ML estimates (not simulated directly).

crystal & symmetry & case & method & defect formation energy [eV] \\
\hline
Ho₂PtO₄ & Cmce, No. 64 & neutral oxygen vacancy, at the O-rich extreme & ML-DFT (r2SCAN) & 3.53 \\